The accepted ML-estimated heat conductivity of Sc2GaF9 is 2.8 W/(m K).

Thanks — so Hg4GeS6 has an ML-estimated thermal conductivity λ of 0.75 W/(m K), right?